Estimates, from a fitted model

Columns: ML-estimated band gap E_g [electron volts]; ML-estimated thermal conductivity κ [W/(m K)]
RbErCdTe3 [Cmcm] is 1.79 0.76
Ba2Te2SiSe2 is 2.13 0.75
Cu0.925Ag0.925Zn0.66Cd0.44SnS4.1 is 1.47 1.31
orthorhombic Nd4Se2.95Ni0.05O4 [Amm2, no. 38] is 1.84 2.48
Sr6Sm2Ti4O17 [P63/mmc] is 3.63 1.89
NbS4.75O0.25 is 1.54 2.49
Zn0.6Ga2.4Cl8 is 5.55 1.11
MgSnP2 is 1.92 7.8
orthorhombic BaFe2NiO5 [Immm, no. 71] is 1.79 3.55
BaCeO0.75S2.25 is 2.36 1.58
Pr1.16Bi0.84O3 is 2.73 1.39
SnGeSe3 is 1.55 1.18
orthorhombic Ta0.08Nb0.92Bi3O7 [Pnma, no. 62] is 2.75 0.88
Cu2Zn0.83Cd0.17SnS4 is 1.48 3.45
Na2Ge2Mg3S8 is 3.33 1.65
SrB2Sc2O7 is 5.89 4.68